Within ML-r2SCAN+rVV10 with HSE06 band edges, the Vac(S) defect in Sc2Te2S in #166 (in the growth environment that most promotes this defect) (remark: further charges may be stable) is found to have a defect formation energy at mid-gap of 1.56 eV. The Mg(La) defect in La3CuGeSe7 in #173 (in the growth environment that most promotes this defect) was studied in ML-r2SCAN+rVV10 with HSE06 band edges (remark: further charges may be stable), where its defect formation energy at mid-gap equals 0.85 eV. Within ML-r2SCAN with HSE06 band edges, the Cl(i) defect in strontium chloride hydroxide in #62 (in the growth environment that most promotes this defect) (remark: further charges may be stable) is found to have a defect formation energy at mid-gap of 2.05 eV. Within ML-r2SCAN with HSE06 band edges, the Cl(O) defect in zinc metatitanate in #148 (in the growth environment that most promotes this defect) (remark: further charges may be stable) is found to have a defect formation energy at mid-gap of 1.09 eV. Interstitial Sn in InSb in P63mc was studied in an ML model of the study of a defect (r2SCAN+rVV10, against HSE06's band edges) (remark: further charges may be stable), where its formation energy of the defect with the Fermi level at mid-gap, under growth conditions that favour it equals 1.65 eV. Within ML-r2SCAN with HSE06 band edges, the Vac(Na) defect in Na3Sr2PaO6 in #12 (in the growth environment that most promotes this defect) (remark: further charges may be stable) is found to have a defect formation energy at mid-gap of 0.06 eV. Within ML-r2SCAN with HSE06 band edges, the Ag(Al) defect in RhAg2AlSe4 in #121 (in the growth environment that most promotes this defect) (remark: further charges may be stable) is found to have a defect formation energy at mid-gap of 0.86 eV. Within ML-r2SCAN with HSE06 band edges, the N(O) defect in titanium(IV) oxide in #61 (in the growth environment that most promotes this defect) (remark: further charges may be stable) is found to have a defect formation energy at mid-gap of 2.13 eV. The Ni(i) defect in Sn3MoO6 in #15 was studied in an ML model of the study of a defect (r2SCAN+rVV10, against HSE06's band edges) (remark: further charges may be stable), where its formation energy of the defect with the Fermi level at mid-gap, under growth conditions that favour it equals 1.10 eV. Within ML-r2SCAN+rVV10 with HSE06 band edges, the Br(Te) defect in CsAgTe in #129 (in the growth environment that most promotes this defect) (remark: further charges may be stable) is found to have a defect formation energy at mid-gap of 1.14 eV. Interstitial H in P in P-1 (in the growth that favours it most) was studied in ML-r2SCAN+rVV10 with HSE06 band edges (remark: further charges may be stable), where its defect formation energy at mid-gap equals 1.29 eV. Within ML-r2SCAN with HSE06 band edges, Cu vacancy in CuMg2InSe4 in I-42m (in the growth that favours it most) (remark: further charges may be stable) is found to have a defect formation energy at mid-gap of 0.36 eV. The Vac(As) defect in Ca6Dy4As6S3 in #12 (in the growth environment that most promotes this defect) was studied in ML-r2SCAN with HSE06 band edges (remark: further charges may be stable), where its defect formation energy at mid-gap equals -0.07 eV. The I(Te) defect in BiSiTe3 in #148 (in the growth environment that most promotes this defect) was studied in ML-r2SCAN+rVV10 with HSE06 band edges (remark: further charges may be stable), where its defect formation energy at mid-gap equals 1.13 eV. Within an ML model of the study of a defect (r2SCAN, against HSE06's band edges, with one trapped carrier's self-interaction removed), the Al(i) defect in TiSn3O8 in #71 (remark: further charges may be stable) is found to have a formation energy of the defect with the Fermi level at mid-gap, under growth conditions that favour it of -0.47 eV. Within an ML model of the study of a defect (r2SCAN, against HSE06's band edges), the Ge(Sb) defect in LaMo2SbS9 in #15 (remark: further charges may be stable) is found to have a formation energy of the defect with the Fermi level at mid-gap, under growth conditions that favour it of 0.92 eV. The Al(Ge) defect in BaGeSiS4 in #11 (in the growth environment that most promotes this defect) was studied in ML-r2SCAN+rVV10 with HSE06 band edges (remark: further charges may be stable), where its defect formation energy at mid-gap equals 1.46 eV. The Ag(Hg) defect in mercury(II) sulfide in #154 (in the growth environment that most promotes this defect) was studied in ML-r2SCAN+rVV10 with HSE06 band edges (remark: further charges may be stable), where its defect formation energy at mid-gap equals 0.35 eV. Within ML-r2SCAN+rVV10 with HSE06 band edges, the Cu(Mg) defect in Zr3Mg2Se8 in #12 (in the growth environment that most promotes this defect) (remark: further charges may be stable) is found to have a defect formation energy at mid-gap of 0.55 eV. The Te(Sb) defect in SbAsS3 in #62 was studied in an ML model of the study of a defect (r2SCAN+rVV10, against HSE06's band edges) (remark: further charges may be stable), where its formation energy of the defect with the Fermi level at mid-gap, under growth conditions that favour it equals 0.38 eV. The Ni(Ga) defect in Er3Ga5O12 garnet was studied in an ML model of the study of a defect (r2SCAN, against HSE06's band edges) (remark: further charges may be stable), where its formation energy of the defect with the Fermi level at mid-gap, under growth conditions that favour it equals 0.39 eV. Within an ML model of the study of a defect (r2SCAN, against HSE06's band edges), the Si(Ga) defect in Ga4SnO8 in #10 (remark: further charges may be stable) is found to have a formation energy of the defect with the Fermi level at mid-gap, under growth conditions that favour it of -0.83 eV. Within an ML model of the study of a defect (r2SCAN, against HSE06's band edges), the In(Ge) defect in germanium monoarsenide in #2 (remark: further charges may be stable) is found to have a formation energy of the defect with the Fermi level at mid-gap, under growth conditions that favour it of 0.68 eV. The N(Se) defect in KNdSe2 in #166 was studied in an ML model of the study of a defect (r2SCAN+rVV10, against HSE06's band edges) (remark: further charges may be stable), where its formation energy of the defect with the Fermi level at mid-gap, under growth conditions that favour it equals 1.42 eV. Within ML-r2SCAN with HSE06 band edges, the N(O) defect in dicalcium germanate in #74 (in the growth environment that most promotes this defect) (remark: further charges may be stable) is found to have a defect formation energy at mid-gap of 2.80 eV. The Vac(Mg) defect in MgInAsS in #160 (in the growth environment that most promotes this defect) was studied in ML-r2SCAN+rVV10 with HSE06 band edges (remark: further charges may be stable), where its defect formation energy at mid-gap equals 1.80 eV. Within ML-r2SCAN+rVV10 with HSE06 band edges, F on S's site in PtS2 in R-3m (in the growth that favours it most) (remark: further charges may be stable) is found to have a defect formation energy at mid-gap of 1.15 eV. The S(Se) defect in BaAsSe3 in #14 (in the growth environment that most promotes this defect) was studied in ML-r2SCAN+rVV10 with HSE06 band edges (remark: further charges may be stable), where its defect formation energy at mid-gap equals -0.01 eV. P on Ra's site in Ra3Si4P6 in P21/m (in the growth that favours it most) was studied in ML-r2SCAN+rVV10 with HSE06 band edges (remark: further charges may be stable), where its defect formation energy at mid-gap equals 1.97 eV. The Bi(Se) defect in stannite CuZn2InSe4 (in the growth environment that most promotes this defect) was studied in ML-r2SCAN with HSE06 band edges (remark: further charges may be stable), where its defect formation energy at mid-gap equals 1.84 eV. The W(Re) defect in Li5ReO6 in #12 (in the growth environment that most promotes this defect) was studied in ML-r2SCAN with HSE06 band edges (remark: further charges may be stable), where its defect formation energy at mid-gap equals 0.43 eV. Within ML-r2SCAN with HSE06 band edges, Zn on Be's site in HgBeSe2 in Pna21 (in the growth that favours it most) (remark: further charges may be stable) is found to have a defect formation energy at mid-gap of 0.06 eV.